{"compound": "glassy MgO-SiO2-TiO2 (molar ratio 68:25:7)", "method": "ML-DFT-r2SCAN", "remark": "a learned potential made the glass", "formation energy per atom [eV/atom]": -2.93}
{"compound": "Na3NbZn14In4S24", "space_group": "P1", "system": "(1-10) surface", "method": "ML-DFT-r2SCAN", "surface energy σ [J/m²]": 0.48}
{"compound": "scandium zirconium titanium nitride (ScZr8TiN12)", "space_group": "P-1", "method": "ML-DFT-r2SCAN", "predicted bandgap energy [eV]": 0.00}
{"compound": "potassium lithium gallium antimonide (K6Li3GaSb4)", "space_group": "P63/mmc", "system": "O replacing Sb", "method": "ML-DD-RSH-CAM", "remark": "further charges may be stable", "(+/0) thermodynamic transition level above the valence band edge [eV]": 1.17}